Estimates, from a fitted model

For each compound: ML-estimated band gap [eV]; ML-estimated thermal conductivity [W/(m K)]
Sr2.92Mn0.08GeSb2Se8 is 1.0, 0.499
CuSrLaS3 is 2.4, 1.30
Sn0.38Ge0.62S is 1.4, 1.01
Ag3ZnY4CsS9 is 2.4, 0.77
C2/m Mn3Cu1.96Be0.04O8 is 1.2, 4.42
Cs3In2Br6Cl3 is 3.7, 0.459
ZnAgPSe4 is 2.1, 0.87
Co2InGdO6 is 1.5, 4.30
Cs1.99Na0.01PdF4 is 3.1, 1.02
Zn0.5Hg0.5S is 1.7, 1.43
SmGd2LiGeO7 is 5.4, 1.92
CuH4Na2O10S1.92Se0.08 is 3.4, 2.18
PrBO0.02S2.98 is 2.7, 1.47
Cs2Cd0.15Hg5.85S7 is 1.6, 0.479
K2S0.94O0.06 is 2.1, 2.67
EuCdSn0.8Zr0.2S4 is 2.1, 1.12
RhLi3F6 is 3.5, 2.20
P4/nmm Bi4BrO4F3 is 3.2, 0.95
Rb0.1Cs0.9PbI3 is 1.8, 0.245
P21/c LiSmP2S6 is 2.7, 1.00
EuKBr3 is 3.0, 0.84
CeAs2BO8 is 3.8, 3.94
NaCl0.15Br0.85 is 6.9, 2.00
Ca2.88Fe0.09Mn0.03Al2Si2.2Ge0.8O12 is 4.7, 5.1